Learned estimates of DFT results for known or invented materials (not calculations)

crystal, space group, system, method, remark, result
V (110) bonded to PtSi (111), -, -, ML-r2SCAN+rVV10, this method failed a lab check, work of separation 4.3 J/m²
tetragonal Cu2 Mg1 Pu1 S4, "I-42d, tetragonal", "(102) surface plane, from the bulk band edges", ML-HSE06 hybrid DFT, -, ionization potential 6.0 eV
ZrNCl monolayer supported on NiTe2, -, -, ML-r2SCAN+rVV10 with HSE06 band edges, this method failed a lab check, electron barrier 0.2 eV
tetragonal MnSi2 (manganese disilicide), "P4/mmm, tetragonal", "one manganese and one silicon atom with their lattice sites swapped, charge: 0", ML-r2SCAN meta-GGA, -, energy to exchange two nearby atoms 3.5 eV
hexagonal F9 Mn1 Pd2 S3 V1, "P-6m2, hexagonal", -, ML-r2SCAN+rVV10, -, formation energy -2.0 eV per atom
rhombohedral Cd1 In1 Sb1 Te1, "R3m, rhombohedral", "Y substitutional on Cd, at the defect's most favorable μ limit", ML-r2SCAN+rVV10 with HSE06 band edges, further charges may be stable, formation energy with Fermi level in mid gap 1.2 eV
amorphous (Sc2O3)0.61(Ta2O5)0.39, -, -, ML-r2SCAN+rVV10, a learned potential made the glass, Young's modulus 122 GPa
tetragonal AgNbO3 (silver metaniobate), "P4/mbm, tetragonal", (201) surface plane, ML-r2SCAN meta-GGA, -, ionization potential 6.2 eV